Surrogate-model predictions for possibly hypothetical materials

Calculations on La2VMoN3 in #8 with ML-r2SCAN meta-GGA yield an absorption cross section per particle volume (C_abs/V) for a small sphere immersed in water, 400 to 700 nm of 16.4 μm²/μm³. Calculations on BaCaNb2In2 in P-3m1 with ML-r2SCAN meta-GGA yield a speed of longitudinal sound waves of 3.66 km s⁻¹. Calculations on MgHgIn4Se8 in #161 with ML-r2SCAN+rVV10 shifted to the HSE06 gap yield a refractive index nc at 589 nm of 3.13. Calculations on Rb3Ca2Br2F5 in #139 with ML-r2SCAN+rVV10 yield a basal-plane hole effective mass of 3.7 m₀.